ML-r2SCAN+rVV10 with HSE06 band edges predicts that Fm-3m HoTe(100) on Fd-3m Si(100) (remark: this method failed a lab check; 4f levels left out) has an n-type Schottky barrier of 0.6 eV.
ML-DD-r2SCANH gives cubic ZnGe$_{2}$O$_{3}$ in F$\bar{4}$3m, cubic an estimated energy band gap of 3.8 eV.